Machine-learning estimates, not calculations

Calculations on RuAl(110) in contact with TiC(110) with ML-estimated r2SCAN+rVV10 (remark: this method has passed no lab check, and failed one on pairs that react) yield a separation work of 4.61 J/m². With ML-estimated r2SCAN+rVV10, we obtain for Os(0001) in contact with Mo2N(100) (remark: this method has passed no lab check, and failed one on pairs that react) a separation work of 4.39 J/m².